Surrogate-model predictions

According to ML-r2SCAN+rVV10, a DyH₂(111) [Fm3̄m]/AlPO₄(0001) [P3₁21] stack (remark: this method failed a lab check: work of separation) has a separation work of 1.51 J/m2. At the ML-r2SCAN+rVV10 level, R-3m SrCN2(01-12) on Cmcm Ca3VN3(001) shows a separation work of 1.01 J/m2.